Estimates for ideal, clean interfaces

Task: estimate the surrogate r2SCAN+rVV10 result for cubic La (100) on a cubic GaAs (100) substrate (remark: this method failed a lab check: work of separation).
Answer: work of separation 3.2 J m-2

Q: What does surrogate r2SCAN+rVV10 give for tetragonal WSi2 (101) on a hexagonal MoSe2 (0001) substrate (remark: this method failed a lab check: work of separation)?
A: The work of separation is 0.4 J m-2.

Task: estimate the surrogate r2SCAN+rVV10 result for hexagonal YSi2 (10-10) on a tetragonal PdHg (110) substrate.
Answer: work of separation 1.9 J m-2

Task: estimate the surrogate r2SCAN+rVV10 result for trigonal Tm2O2S (0001) on a trigonal GaPO4 (0001) substrate.
Answer: work of separation 1.5 J m-2

Task: estimate the surrogate r2SCAN+rVV10 result for rutile-type RuO2 (110) on a stannite-type Cu2CdSnTe4 (001) substrate (remark: this method failed a lab check: work of separation).
Answer: work of separation 0.8 J m-2

Task: estimate the surrogate r2SCAN+rVV10 result for F-43m AlSb(100) on Fm-3m NaCl(100).
Answer: work of separation 0.3 J m-2

Q: What does surrogate r2SCAN+rVV10 give for trigonal IrGe4 (0001) on a rhombohedral Sb (0001) substrate?
A: The work of separation is 0.9 J m-2.

Q: What does surrogate r2SCAN+rVV10 give for tetragonal CuAu (110) on an inverse perovskite Ti3InN (100) substrate?
A: The work of separation is 3 J m-2.

Q: What does surrogate r2SCAN+rVV10 give for the Nb (110)–B-terminated TaB2 (0001) interface (remark: this method has passed no lab check, and failed one on pairs that react)?
A: The work of separation is 5.8 J m-2.

Task: estimate the surrogate r2SCAN+rVV10 result for cubic Rb2O (111) on a C54 RuAl2 (001) substrate.
Answer: work of separation 0.5 J m-2

Task: estimate the surrogate r2SCAN+rVV10 result for tetragonal SrGa4 (103) on a B2 PrHg (100) substrate.
Answer: work of separation 2 J m-2

Task: estimate the surrogate r2SCAN+rVV10 result for rhombohedral Sr2NI (0001) on a monoclinic Gd3BiO3 (20-1) substrate.
Answer: work of separation 1 J m-2

Q: What does surrogate r2SCAN+rVV10 give for Ca(111) on HfO2(−111) (baddeleyite structure) (remark: this method failed a lab check: a work of adhesion's change between two substrates)?
A: The work of separation is 1.3 J m-2.

Q: What does surrogate r2SCAN+rVV10 give for hcp Er (10-11) on a tetragonal YPO4 (100) substrate (remark: this method failed a lab check: work of separation)?
A: The work of separation is 1.7 J m-2.

Q: What does surrogate r2SCAN+rVV10 give for cubic ScSb (100) on a cubic LaCd (100) substrate?
A: The work of separation is 1.6 J m-2.

Task: estimate the surrogate r2SCAN+rVV10 result for NaCl-type KI (100) on an orthorhombic Sr2Si (100) substrate.
Answer: work of separation 0.4 J m-2